Task: estimate the ML-r2SCAN+U shifted to the HSE06 gap result for SrReSi2O7 in Cmcm.
Answer: estimated onset energy in excess of the band gap Eg 0.179 eV

Q: What does ML-r2SCAN+rVV10 give for Cu2CdSiTe4 in I-42m (for T = 300 K)?
A: The Γ_4ph as a percentage of Γ_total for heat-carrying phonons is 17.2.

Q: What does ML-r²SCAN give for the La-Pr-Zn-Ni compound La2PrZn8Ni in P21/m?
A: The real part of the relative permittivity at 633 nm is -5.3.

Task: estimate the ML-r2SCAN+rVV10 shifted to the HSE06 gap result for C10H6Cl4GaNI2 in P-1.
Answer: ideal solar conversion efficiency of a 0.5 micron thick PV cell without phonon-assisted absorption 2.6 %

Q: What does ML-r2SCAN+rVV10 give for P63/mmc Ru(0001) on Pmc21 AlGaN2(100) [wurtzite (11-20)]?
A: The potential step due to the interface dipole is 0.59 eV.

Task: estimate the ML-r²SCAN result for LaZn3H9 (lanthanum zinc hydride) in P1.
Answer: elastic modulus 41.3 GPa

Task: estimate the ML-r2SCAN+rVV10 result for P63/mmc WSe2(0001) on P42/mnm MnO2(100).
Answer: closest atomic contact across the interface 3.03 Å

Q: What does ML-r²SCAN give for the Ta-V-Zn-Ag compound Ta5V5ZnAg in C2/m?
A: The total magnetic moment per atom is 0.001 μ_B/atom.

Task: estimate the ML-r²SCAN result for cesium hydrogen selenide (CsSeH) in P21/m.
Answer: bandgap (r2SCAN, SOC not included) 3.14 eV

Q: What does ML-r2SCAN+rVV10 and r2SCAN give for aluminum telluride (Al2Te3) in Imm2?
A: The ⟨ħω_LO⟩ is 31.3 meV.

Q: What does ML-r²SCAN give for KTiON in Pca21?
A: The highest thickness coupling coefficient k_t² is 4.67 %.

Q: What does ML-r²SCAN give for the Y-Cu-Rh compound Y3Cu2Rh3 in C2/c?
A: The interband ε2 at 5 eV is 6.93.

Task: estimate the ML-r2SCAN+U result for Fr2TlMoF6 in Fm-3m.
Answer: m*_DOS (electrons) 0.67 mₑ

Task: estimate the ML-r²SCAN result for the Ba-La-Pt-Sn compound Ba2LaPt4Sn3 in P-4m2.
Answer: estimated band gap with SOC 0.00 eV

Q: What does ML-r2SCAN shifted to the HSE06 gap give for BiSc2BO6 in C2/c?
A: The estimated onset energy in excess of the band gap Eg is 0.237 eV.

Task: estimate the ML-r2SCAN shifted to the HSE06 gap result for Zn2HgSiSe3As in Cm.
Answer: 589 nm birefringence 0.31